Machine-learning estimates for known or invented materials

Compound, Space group, System, Theory, Remark, Result
ZrGeGa, I41/amd, (105) surface, ML-r²SCAN, -, surface energy σ 1.31 J/m2
AlLiS2, Pna21, -, ML-HSE, -, ion-clamped dielectric constant 3.94
(100)-oriented MoW5La36O72 surface, P-1, -, an ML model of the study of adsorption in HSE06 (starting from r2SCAN's structures), -, HSE06 ΔE_ads(S) -0.20 eV
(001)-oriented C6H6CdBr10F2S surface, P-1, from the bulk band edges, ML-r2SCAN+rVV10, -, ionization potential (IP) 6.39 eV
MgIn/ZnO(10-10) contact, -, -, ML-r²SCAN, -, interfacial energy σ -3.07 J/m2
Pa2FeBiIrS7, P63, temperature: 300, ML-r2SCAN+D4, -, direction-averaged phonon thermal conductivity of the isotopically pure crystal at 300 K from the Boltzmann transport equation with r2SCAN 1.13 W m-1 K-1
AuRu8ZnTa6, R3m, -, ML-r²SCAN, -, ΔHf -0.37 eV per atom
amorphous Ge20S40Te40, -, -, an ML model of a learned potential, -, density (d) 4.04 g/cc
ZnSiAs2, I-42d, -, ML-r²SCAN, -, static relative permittivity 12.6
Al2RhPd2IrTi2, P-4m2, -, ML-r²SCAN, -, shear modulus 43.7 GPa
Ir5Rh7, Cmmm, -, ML-r²SCAN, -, ωp 8.17 eV
RhCd3NaI6O20, Cc, -, ML-r2SCAN+U and HSE06, -, static relative permittivity 11.0
monoclinic Gd2SiO5, -, -, ML-r²SCAN, -, static relative permittivity 14.6
Fe9Sc2Zr5O19, Ia-3, -, ML-r²SCAN, -, shear modulus 59 GPa
NpTl4H16C16S6, P-1, -, ML-r2SCAN and r2SCAN+rVV10, -, static relative permittivity 9.2
(10-11)-oriented SnNbTaZrC2 surface, P-6m2, -, ML-GGA-PBEsol, -, surface energy σ 2.03 J/m2
Ti2Cu3 on In2AsP(001), -, -, ML-r2SCAN with HSE06 band edges, this method failed a lab check, n-SBH -0.10 eV
(100)-oriented InOF surface, P41212, from the bulk band edges, ML-r²SCAN, -, ionization potential (IP) 7.84 eV
In2SrSe4, P4/nbm, -, ML-r2SCAN+rVV10, -, ΔHf -1.20 eV per atom
amorphous W39Si31Al20Ga10 oxide, -, -, ML-r2SCAN with HSE06's shift, a learned potential made the glass; this method failed a lab check, predicted band gap energy by the Tauc method 4.42 eV
Ir4Ru3Sc, P4/mmm, -, ML-r²SCAN, -, shear modulus 180 GPa
Ga2Te2Se, I-43d, -, ML-r2SCAN and r2SCAN+rVV10, -, static relative permittivity 10.9
MgTiNi2Sb2, I-42d, temperature: 300, ML-r2SCAN+rVV10, -, direction-averaged phonon thermal conductivity of the isotopically pure crystal at 300 K from the Boltzmann transport equation with r2SCAN 11.1 W m-1 K-1
(10-1)-oriented RuNaCl5 surface, C2/c, -, ML-r2SCAN+rVV10, -, surface energy σ 0.18 J/m2
(110)-oriented Au2Ru5Ga15Cr3Al6 surface, P4mm, -, ML-r²SCAN, -, r2SCAN Ead(OH) -0.90 eV
TiO2–SiGe interface, -, -, "ML-r2SCAN with hybrid band edges, after melting in r2SCAN", this method failed a lab check, conduction band lineup (TiO2 measured from SiGe) 0.42 eV
CdGa2Te4, I-4, -, ML-HSE, -, ion-clamped dielectric constant 8.3
Mg/3C-SiC(001) contact, -, -, ML-r2SCAN with HSE06 band edges, this method failed a lab check, n-SBH 0.35 eV
(311)-oriented Al2Nb4C surface, Fd-3m, -, ML-r²SCAN, -, work function φ 3.91 eV
Ta2B/AlGaN2(10-10) contact, -, -, ML-r²SCAN, -, interfacial energy σ 1.73 J/m2
AuZn(110) on ilmenite-type CaSnO3(0001), -, -, ML-r2SCAN+rVV10, this method failed a lab check, ideal work of separation (W_sep) 0.76 J/m2
AgHF2, Pa-3, -, ML-r²SCAN, -, shear modulus 8.8 GPa